Estimates, from a fitted model

compound | ML-estimated enthalpy of formation [eV/at.]
LuGaO3: -3.1
Nb3.75Ge0.25: -0.09
CsTi6S8I3: -1.5
Yb3Al5HBr3O11: -3.1
Nb3Fe [Pm-3n]: -0.06
AlPb2: 0.01
LaAl0.2Ni4.8: -0.28
RbGaO2: -2.1
Ba(AsF6)F: -3.0
BaCeP6O12: -2.6
HfYb: -0.05
NdAsO3: -2.7
RbC3: 0.12
Pr2Cd4Bi5Au3: -0.42
MgH2F2O: -2.5
K4MnSO4F4: -2.5
Mn3Te: -0.17
PrBiO3: -2.5
zirconium(IV) bromide: -1.6
ScO3Rh: -2.4
Fe7Te8: -0.13
CdHg [Pnma]: -0.05
TiPd8: -0.30
EuBiO3: -2.4
Nd4Os2O11: -2.8
Ga0.05Ni1.95P: -0.52
Cu6As4Se9: -0.18
NdAlH6: -0.32
V5PO15: -2.4
KEuH3: -0.53
Cs3Na(WO4)2 [P-3m1]: -2.3
Ca14Mg3S2N10: -1.2